SrCu2Ga2(01-13) in #164 was studied in ML-DFT-r2SCAN, where its surface energy equals 0.88 J/m2.
Within ML-DFT-r2SCAN, the (10-11) surface of Ca4RuO6 in R-3c is found to have a surface energy of 1.27 J/m2.